# Predictions of a model fitted to DFT (not simulated directly)

According to ML-r2SCAN, Y3NiIn2 (P4/mmm) has a shear modulus μ of 31.7 GPa.
According to ML-HSE06, the (010) surface of CaRh2(Sb2O7)2 (P-1, #2) (from the bulk band edges) has an ionization energy of 7.01 eV.
At the ML-r2SCAN level, Tb3Zr3Ga8 (Immm, #71) shows a ΔE_f of -0.68 eV per atom.
According to ML-r²SCAN and r²SCAN+rVV10, BaCa3S4 (Pm, #6) has a total (electronic + ionic) dielectric constant of 12.3.